Machine-learning estimates, not calculations

Compound & Space group & Case & Theory & Remark & Result \\
\hline
α-Al$_{2}$O$_{3}$ & - & pair made of a zinc-for-aluminum substitution and interstitial vanadium & ML-predicted DFT-HSE06 & shallow levels aren't counted & (1−/2−) level relative to the valence band maximum 7.74 eV \\
wurtzite AlN & P63mc & Ba_Al substitution next to a Se atom occupying a N site & estimated HSE06 & shallow levels aren't counted & (+2/0) level measured from the valence band maximum 1.41 eV \\
4H-SiC & - & complex of aluminum substituting for carbon and fluorine in place of one carbon atom & estimated HSE06 & shallow levels aren't counted & thermodynamic charge transition level (+1/0) from the valence band 1.46 eV \\
wurtzite GaN & P63mc & Lu on Ga's site next to interstitial O & estimated HSE06 & shallow levels aren't counted & 0/-2 charge-state transition energy above the VBM 2.46 eV \\
monoclinic HfO2 & P21/c & Si_Hf substitutional defect next to substitutional O on the Hf site & ML-HSE06 & shallow levels aren't counted & transition level above valence band (+3/+2) 0.29 eV \\
HfZrO4 & Pc & As_Zr-Cr_i complex, an ordered alloy & ML-predicted HSE06 & shallow levels aren't counted & +1/0 level, VBM-referenced 3.21 eV \\